Learned estimates of DFT results for possibly hypothetical materials

(100) GeMgSb2 surface (space group P4/nmm) by an ML model of the study of adsorption in HSE06+D4 (starting from r²SCAN's structures) => adsorption energy E_ads of OH calculated using HSE06 with the D4 dispersion correction -0.89 eV